ML-r2SCAN meta-GGA predicts that a (010) slab of PbSc$_{2}$O$_{4}$ (space group #40) (from the bulk band edges) has an electron affinity χ of 1.90 eV.
ML-r2SCAN meta-GGA predicts that a (10-1) slab of Sr$_{2}$BiO$_{4}$ (space group #1) (from the bulk band edges) has an electron affinity χ of 3.02 eV.
ML-r²SCAN+rVV10 gives the (100) surface of CdAl2Se4 (space group I-4) (from the bulk band edges) an electron affinity χ of 4.57 eV.
ML-HSE06 hybrid DFT predicts that a (100) slab of BaSi2-type BaGe$_{2}$ (from the bulk band edges) has an electron affinity χ of 2.15 eV.